Surrogate-model predictions

formula & system & functional & remark & ε(+1/0) above the valence band maximum [eV] \\
\hline
β-Ga2O3 & Na_i interstitial beside Be substituting for Ga & ML-predicted HSE06 & shallow levels aren't counted & 0.61 \\